Surrogate-model predictions

When P migration by the interstitial mechanism in SiC (P63mc) (4H, charge +2) is calculated with ML-r2SCAN, the diffusion barrier is 1.67 eV.